Compound; Symmetry; Case; Functional; Remark; Result
amorphous Sb60In9Se31; -; -; ML-r²SCAN; a learned potential made the glass; zero-frequency dielectric constant 40.6
rhombohedral Ga2SiAs2; R3m; -; ML-HSE; -; estimated band gap Eg 1.42 eV
triclinic Na2Ba4O5; P-1; -; ML-r²SCAN+rVV10; -; estimated band gap Eg 2.92 eV
CuZn2GaS4; Cmm2; -; ML-r²SCAN; -; ε∞ (r2SCAN) 6.34
orthorhombic AlZnNi3GePt3; Ima2; -; ML-r²SCAN; -; estimated band gap Eg 0.00 eV
In0.8125Al0.1875As0.8125P0.1875/InAs heterojunction grown on InP(110); -; -; ML-HSE06 + spin-orbit coupling; this method failed a lab check; hole barrier from In0.8125Al0.1875As0.8125P0.1875 into InAs -0.28 eV
triclinic ZnMoCl6; P-1; -; ML-PBEsol+U; -; static dielectric constant κ 7.8
Bi4Sb2GeS; P2/m; -; ML-r²SCAN; -; estimated band gap Eg 0.00 eV
Ca2Ni6P5; Pmmn; -; ML-r²SCAN; -; estimated band gap Eg 0.00 eV
amorphous Ta74Y14Zr12 oxide; -; -; ML-r²SCAN with HSE06's shift; "a learned potential made the glass; this method failed a lab check"; estimated optical band gap (Tauc) 4.74 eV
monoclinic Ac2La2Lu2Si2O13; C2; Th on the Si site (Th_Si); ML-r²SCAN with HSE06 band edges; further charges may be stable; (0/−) acceptor level above the valence band 5.32 eV
(001) tetragonal BaGa4Al3 surface; P4/mmm; -; ML-r²SCAN; -; work function 2.30 eV
trigonal ZrTa2GeRh2O12; P312; -; ML-HSE; -; ε_inf 5.41
(10-10) hexagonal CsSbO3 surface; P63/mmc; -; ML-r²SCAN+rVV10; -; surface energy γ 0.39 J m⁻²
NiMnF4; P-1; -; ML-r²SCAN+U; -; G 37.7 GPa
monoclinic NiCoMnTe3; P21/m; -; ML-r²SCAN+rVV10; -; bare plasma frequency ωpl 2.20 eV